compound & symmetry & method & result \\
\hline
Bi$_{4}$GeTe$_{6}$S & P$\bar{3}$m1 & ML-r²SCAN & max. polar LO freq. 204 cm⁻¹ \\
CoAuAl2 & P4/mmm & ML-r²SCAN & Re ε$_{r}$ at 633 nm wavelength 0.6 \\